# ML estimates for real and hypothetical materials (not simulated directly)

HfMo₂/AlGaN₂(10-10) contact; ML-r2SCAN with HSE06 band edges (remark: this method failed a lab check); electron barrier: 1.61 eV
Pt₃Si/In₂AsP(001) contact; ML-r2SCAN with HSE06 band edges (remark: this method failed a lab check); electron barrier: 0.07 eV